Calculated results with some random noise added

{"compound": "cubic boron nitride", "space_group": "F-43m, no. 216", "system": "nitrogen-vacancy-assisted migration of nitrogen-site arsenic, zinc-blende, 1+ charge state", "method": "approximate r2SCAN", "migration barrier in all three dimensions [eV]": 7.46}
{"compound": "Al", "space_group": "Fm-3m", "system": "He migration by the interstitial mechanism, fcc", "method": "approximate r2SCAN", "migration barrier in all three dimensions [eV]": 0.42}
{"compound": "Y3Al5O12", "space_group": "Ia-3d", "system": "Pd migration by the interstitial mechanism, garnet, charge +2", "method": "approximate r2SCAN", "migration barrier in all three dimensions [eV]": 0.92}
{"compound": "cubic wolfram", "space_group": "Im-3m, no. 229", "system": "tungsten-vacancy-assisted migration of tungsten-site cobalt, bcc", "method": "approximate r2SCAN", "migration barrier in all three dimensions [eV]": 2.02}